These calculated values have been blurred a little, so none is exact.

Approximate HSE06 hybrid DFT double donor level (2+/+) above E_v for the (Si_Zn + V_Zn) complex in B4 ZnO: about 0.0 eV.
At the approximate HSE06 hybrid DFT level, the double donor level (2+/+) above E_v for the (Ge_Zr + Nb_Zr) complex in monoclinic ZrO2 (P21/c) is 0.05 eV.
Here the triple donor level (3+/2+) above E_v for the (C_Al + F_O) complex in alpha-Al2O3 (remark: C_Al–F_O can rearrange into a lower defect) is given by approximate HSE06 hybrid DFT as 0.3 eV.
For the transition level (+/-) above E_v of Sn on Si's site next to interstitial Cu in alpha-quartz SiO2 (P3221) (remark: the host may rearrange around Sn_Si–Cu_i(-1)), approximate PBE0 yields 4.7 eV.
For the transition level (0/2-) above E_v of the (B_Si + P_Si) complex in Si2N2O (Cmc21), approximate HSE06 hybrid DFT yields about 5.0 eV.
The approximate HSE06 hybrid DFT transition level (+/-) above E_v for a F_O center in rock-salt MgO (remark: at or just beyond a band edge in HSE06) is about 6.83 eV.
In the case of the (V_Hf + Li_i) complex in m-HfO2 (remark: the host may rearrange around v_Hf–Li_i(+1)), the transition level (+/-) above E_v from approximate HSE06 hybrid DFT is 1.3 eV.
